# ML estimates for materials that may not exist

| compound | functional | energy per unit interface area [J/m^2] |
|---|---|---|
| CaAg on AlP(001) | ML-r²SCAN | -0.40 |